ML estimates for possibly hypothetical materials

monoclinic TlCa2NbO6 (space group No. 14); ML-r2SCAN meta-GGA; E_form -2.6 eV per atom
Amm2 KNbO3(010)/P-4m2 Ga2AsP(112) [zincblende (110)]; ML-r²SCAN+rVV10 with HSE06 band edges; band offset VBM(film) − VBM(substrate) -3.6 eV
Cu2AsN3 (space group Cmc21), temperature: 300; ML-r2SCAN meta-GGA; average lattice thermal conductivity κL at 300 K without isotope scattering (Boltzmann transport equation, r2SCAN) 12 W/mK
triclinic C7H9NO2S (space group No. 1); ML-r²SCAN+U; estimated bandgap energy 4.1 eV
Cu3Au(111) on KBr(110) (rock salt structure); ML-r²SCAN+rVV10 (remark: this method failed a lab check); interface separation energy 0.5 J/m²
NaAlTe2 (space group Fdd2), (011) surface; ML-r²SCAN+rVV10; ionisation energy 5.2 eV
rhombohedral AuCrS2 (space group No. 166); ML-r2SCAN meta-GGA; mh 0.8 m_0
rhombohedral CsReTe4 (space group No. 166); ML-PBE0 (remark: without LO-TO splitting); highest phonon wavenumber at q = 0 (without LO–TO splitting) 225 cm-1
rhombohedral Pb4LaSb3O13 (space group No. 160); ML-r2SCAN meta-GGA; E_form -1.8 eV per atom
C2/m NbAs2(001) deposited on P4/nmm LaOBr(001); ML-r²SCAN+rVV10 with HSE06 band edges (remark: this method failed a lab check); n-type Schottky barrier 1.0 eV
amorphous Ge3S78Se16Te3; ML-r²SCAN+rVV10 (remark: a learned potential made the glass); E_form 0.1 eV per atom
monoclinic SrNb4V2Cu4O18 (space group No. 14), substitutional W on the Nb site (W_Nb); ML-HSE06 hybrid DFT (remark: further charges may be stable); acceptor ionization energy (−1/0) 1.8 eV